Surrogate-model predictions

Mo(110) on ZnAl2O4(001) (spinel structure)
functional: surrogate r2SCAN+rVV10
remark: this method failed a lab check: a work of adhesion's change between two substrates
work of separation: 1.7 J/m²